Q: What does ML-r2SCAN and r2SCAN+rVV10 give for Tl3Bi2ScS6 (Cm)?
A: The static dielectric constant is 56.7.

Task: estimate the ML-DFT (r2SCAN) result for HfGeSi2O7 (C2).
Answer: static dielectric constant 23.3

Task: estimate the ML-r2SCANh result for Lu2S2O9 (Cmce).
Answer: static dielectric constant 7.7

Q: What does ML-DFT (r2SCAN) give for SnGe2O6 (C2/c)?
A: The static dielectric constant is 8.0.